Neural-network predictions for possibly hypothetical materials.

ML-r2SCAN+rVV10 run on K4GeSe4 (30-4) surface (P2_1, monoclinic) finished: E_vac − E_VBM = 3.90 eV
an ML model of a dielectric-dependent hybrid with spin–orbit coupling run on junction between SrSnO3 and LaScO3, strained to SrHf0.5Ti0.5O3 (001) (remark: this method failed a lab check) finished: valence band discontinuity ΔEv (positive if higher in SrSnO3) = -0.75 eV
ML-r2SCAN+D3 run on Sb-Te-Se glass (35 at.% Te and 22 at.% Se, balance Sb) (remark: a learned potential made the glass) finished: predicted bandgap without tail states = 1.10 eV
ML-r2SCAN+rVV10 with HSE06 band edges run on cubic ThN(110) contact to orthorhombic CaB2O4(001) (remark: this method failed a lab check) finished: barrier height ΦBn = 1.53 eV
ML-r2SCAN with HSE06 band edges run on Cu2CdGeSe3S (Cm, monoclinic), aluminum substitutional on germanium (remark: further charges may be stable) finished: transition level ε(0/-) measured from the VBM = 0.03 eV
an ML model of a learned potential run on silicon tantalum titanium oxide glass (Si0.61Ta0.33Ti0.06O2.165) finished: mass density (ρ) = 3.81 g/cc
ML-HSE run on PuCsSnBr6 (P312, trigonal) finished: predicted energy gap = 3.04 eV
ML-r2SCAN+rVV10 run on Sr12Ge3Te3I2Br4 (Cmc2_1, orthorhombic) finished: enthalpy of formation = -1.62 eV atom⁻¹